# Approximate values from a learned model for known or invented materials

Compound & Symmetry & Case & Functional & Formation enthalpy [eV] \\
\hline
Sc$_3$Zn$_3$Mn$_2$ & P4/mmm & neutral Zn vacancy, Zn-rich & ML-r²SCAN & 1.40 \\
WNi$_{14}$Zn & P4/mmm & neutral W vacancy, W-rich & ML-r²SCAN & 1.72 \\
ScCu$_4$Al$_8$ & I4/mmm & neutral Sc vacancy, Sc-rich & ML-r²SCAN & 2.07 \\
Li3V5O10 & P1 & neutral Li vacancy, Li-rich & ML-r2SCAN+U & 2.58 \\
Ag2CuVO4 & P1 & neutral O vacancy, O-rich & ML-HSE & 3.22 \\
LaSc3Ag4O8 & P21 & neutral O vacancy, O-rich & ML-HSE & 3.59 \\
MoSbO$_5$ & Pc & neutral Mo vacancy, Mo-rich & ML-r2SCAN+rVV10 & 8.47 \\
TiPd & Pm$\bar{3}$m & neutral Ti vacancy, Ti-rich & ML-r²SCAN & 1.24 \\